Estimates from a network trained on simulations for materials that may not exist

intermetallic LaY₁₅Sc₄(110) surface (P4/mmm, No. 123); ML-r2SCAN meta-GGA; surface energy per unit area 1.05 J m⁻²
V₂B₅ (vanadium boride) (R-3m, No. 166); ML-r2SCAN meta-GGA; G-modulus 241 GPa
Bi2Na3 (P-3m1); ML-r2SCAN+rVV10; bulk elastic modulus 22.0 GPa
a-SiO₂ with a crystalline AlTi metal gate; ML-r2SCAN meta-GGA (remark: a learned potential made the glass; this method failed a lab check); effective work function 3.93 eV
R-3c Ti2O3(01-12) on F-43m NbRuSb(110); ML-r2SCAN+rVV10 with HSE06 band edges (remark: this method failed a lab check); Schottky barrier Φn 0.46 eV
PtSn4 on Si(111), with segregated Al; ML-r2SCAN with HSE06 band edges (remark: this method failed a lab check); Schottky barrier Φn 0.71 eV
W3Au on amorphous ZrO2; ML-r2SCAN meta-GGA (remark: a learned potential made the glass); unrelaxed Wad 2.00 J m⁻²
TiSn₄IrO₈ (titanium tin iridium oxide) (C2/c, No. 15); ML-r2SCAN, quasi-harmonic to first order; direction-averaged linear expansion coefficient αL(300 K) computed with the r2SCAN functional 9.1 10⁻⁶/K
a-Al₂O₃ with a CoLu metal gate; ML-r2SCAN meta-GGA (remark: a learned potential made the glass); unrelaxed Wad 2.79 J m⁻²
Mg3ZnO6 (P2/m), at 300 K; ML-r2SCAN meta-GGA; isotopically pure κph 9.8 W/(m K)
ScNi₂Ga/AlSb (001); ML-r2SCAN meta-GGA; interfacial energy γ 0.26 J m⁻²
Li₃CoB₂O₆ (Immm, No. 71); ML-r2SCAN meta-GGA; low-frequency dielectric constant 8.7
intermetallic Co₂PdAl₃ (P4/mmm, No. 123); ML-OFR2; predicted bandgap energy 0.00 eV
TaN (110)/single-layer GaS contact; ML-r2SCAN+rVV10 with HSE06 band edges (remark: this method failed a lab check); Schottky barrier Φn 1.17 eV
InGaAs (68.75% In)–GaAsSb (12.5% Sb) heterointerface, pseudomorphic on GaAs(001); ML-HSE06 with spin–orbit coupling (remark: this method failed a lab check); CBM of GaAs₀.₈₇₅Sb₀.₁₂₅ relative to In₀.₆₈₇₅Ga₀.₃₁₂₅As 0.47 eV
Sn8Ir7RuO32 (Pnnm); ML-r2SCAN meta-GGA (remark: without LO-TO splitting); highest phonon wavenumber at q = 0 (without LO–TO splitting) 766 cm⁻¹
HgLiAgSiSe₄ (I-4, No. 82), antisite mercury on the silver sublattice (Hg_{Ag}); ML-r2SCAN with HSE06 band edges (remark: further charges may be stable); E(+1/0) - E_VBM 1.63 eV
Hf(0001) on LaOBr(001) (matlockite structure); ML-r2SCAN+rVV10 with HSE06 band edges; Schottky barrier Φn 1.06 eV
Fm-3m LiCl(100) on R3m InSe(0001); ML-r2SCAN+rVV10 with HSE06 band edges; VBM of LiCl relative to InSe -2.22 eV
Ir (111)–rhombohedral trifluoride-structured AlF₃ (11−20) interface; ML-r2SCAN+rVV10 (remark: this method failed a lab check); interfacial work of separation 0.28 J m⁻²
Nb-doped HfO₂ glass (19 cation % Nb); ML-r2SCAN meta-GGA (remark: a learned potential made the glass); static dielectric constant ε0 20.1
MoN/Si (100); ML-r2SCAN meta-GGA; interfacial energy γ -2.85 J m⁻²
ZrRh₃/β-Ga₂O₃ (001); ML-r2SCAN with HSE06 band edges (remark: this method failed a lab check); Schottky barrier Φn 0.23 eV
NbPt2 on ZnO(0001); ML-r2SCAN meta-GGA; interfacial energy γ 0.57 J m⁻²
SrLaSnTe (strontium lanthanum tin telluride) (P4/mmm, No. 123); ML-r2SCAN+rVV10; G-modulus 20.9 GPa
RaCu₂ThS₄ (radium copper thorium sulfide) (Cm, No. 8), radium diffusing interstitially, ion charge: 2, path: the easiest; ML-r2SCAN+rVV10 on a learned potential's paths; migration energy 0.85 eV
SnS (tin sulfide) (Pnma, No. 62), (Sn_S + S_Sn) defect complex, charge: 0; ML-r2SCAN+rVV10; site-exchange energy for two neighboring atoms 3.05 eV
Cu2WO4 (C2/c); ML-r2SCAN+U (remark: without LO-TO splitting); highest phonon wavenumber at q = 0 (without LO–TO splitting) 889 cm⁻¹
Pt₃Sn (111)–B-type pentoxide-structured Nb₂O₅ (111) interface; ML-r2SCAN+rVV10 (remark: this method failed a lab check); interfacial work of separation 0.85 J m⁻²
Tl₂NpSnS₄ (thallium neptunium tin sulfide) (P2/m, No. 10); ML-r2SCAN+rVV10; electron band mass 4.8 m_0
Ti₂Sr₄O₉ (titanium strontium oxide) (P-3c1, No. 165); ML-r2SCAN+U and HSE06; ε_inf 3.57
Ca4NiO5 (C2/m); ML-r2SCAN+U and HSE06; ε_inf 3.67